# Values estimated by a neural network

Calculations on rhombohedral zinc calcium tungsten oxide ZnCaWO4 (R3m) with ML-r2SCAN+U yield an estimated E_gap of 1.58 eV.